crystal & symmetry & system & method & result \\
\hline
Zr$_{2}$BIr$_{9}$ & P4/mmm, #123 & - & ML-DFT (r2SCAN) & interband contribution to ε$_{2}$ at 3 eV 27.0 \\
potassium gold hydride (K$_{3}$AuH$_{6}$) & I4/mmm, #139 & - & ML-r²SCAN shifted to the HSE06 gap & static refractive index n(0) 1.75 \\
B$_{28}$H$_{36}$N$_{2}$ & P$\bar{1}$, #2 & - & ML-r²SCAN+SOC & spin splitting of the conduction band 0.0 meV \\
intermetallic BaNiTiBi$_{3}$ & Cmcm, #63 & - & ML-DFT (r2SCAN) & Weiss temperature θ$_{W}$ 57 K \\
intermetallic LaZn$_{2}$Al$_{4}$ & Cmmm, #65 & - & ML-DFT (r2SCAN) & second-order elastic constant C$_{11}$ 123 GPa \\
Mo$_{3}$O$_{2}$Ge$_{4}$ & C2, #5 & - & ML-DFT (r2SCAN) & transverse elastic wave velocity v$_{t}$ 3.41 km/s \\
calcium zinc tin arsenide (CaZnSn$_{2}$As$_{4}$) & I$\bar{4}$, #82 & at 300 K & ML-r²SCAN+rVV10 & phonon thermal conductivity (κ$_{ph}$) 1.64 W m-1 K-1 \\
intermetallic Sr$_{9}$Ca$_{10}$Mg$_{6}$ & R3m, #160 & - & ML-DFT (r2SCAN) & net spin moment 0.013 Bohr magnetons per atom \\
intermetallic MgY$_{2}$In$_{2}$ & Cmcm, #63 & - & ML-DFT (r2SCAN) & bandwidth of hyperbolic dispersion 0.000 eV \\
intermetallic Mn$_{2}$InSn$_{2}$ & Pmmn, #59 & - & ML-DFT (r2SCAN) & energy of formation including the spin-orbit interaction 0.01 eV atom⁻¹ \\
Ag3Zn13 & Amm2 & - & ML-DFT (r2SCAN) & smallest intraband plasma frequency 7.63 eV \\
hafnium monosulfide (HfS) & Pnma, #62 & - & ML-DFT (r2SCAN) & second-order elastic constant C$_{44}$ 99.7 GPa \\
As$_{4}$O & Pmmm, #47 & - & ML-DFT (r2SCAN) & Debye sound velocity v$_{D}$ 2.03 km/s \\
intermetallic Zr$_{2}$NiRu & P4/mmm, #123 & - & ML-DFT (r2SCAN) & d(log moment)/d(log volume) 2.93 \\
intermetallic Pt$_{3}$ZnAu$_{3}$ & R$\bar{3}$m, #166 & - & ML-DFT (r2SCAN) & N(E$_{F}$) 0.417 per eV per atom \\
LiYHfO4 & P4/nmm & - & ML-hybrid DFT (HSE06) & optical birefringence 0.047 \\
AcLaSb$_{4}$O$_{2}$ & P$\bar{3}$m1, #164 & - & ML-r²SCAN+rVV10 & ρ$_{0λ}$ along the best axis 159 ×10⁻¹⁶ Ω m² \\
YMg$_{28}$In$_{11}$Ga$_{7}$Rh$_{19}$ & P4/nmm, #129 & - & ML-DFT (r2SCAN) & dip position in the reflection spectrum 459 nm \\
Ca$_{2}$MnZn$_{2}$H$_{2}$O$_{7}$ & P6$_{3}$/mmc, #194 & - & ML-r²SCAN+SOC & coefficient α of the linear-in-k spin splitting in the conduction band 0.0000 eV Å \\
YInSn2 & P4/mmm & - & ML-DFT (r2SCAN) & Fermi-level density of states g(E$_{F}$) in the presence of SOC 0.439 per eV per atom \\
cesium cadmium zinc sulfide (Cs$_{2}$CdZn$_{2}$S$_{4}$) & C2/m, #12 & - & ML-r²SCAN+rVV10 & hole DOS mass m$_{dh}$ 3.42 mₑ \\
lanthanum zinc gallium silicide (La$_{2}$Zn$_{4}$GaSi$_{3}$) & P$\bar{4}$m2, #115 & - & ML-DFT (r2SCAN) & plasmonic figure of merit −ε′/ε″ at 633 nm 0.04 \\
ordered Mg$_{0.75}$Cd$_{0.25}$O & Pmmm, #47 & - & ML-DFT (r2SCAN) & m$_{pol}$ (holes) 3.66 mₑ \\
FP3Se6 & C2 & - & ML-r²SCAN+rVV10 and r²SCAN & maximum shear piezoelectric coefficient d 76 pC/N \\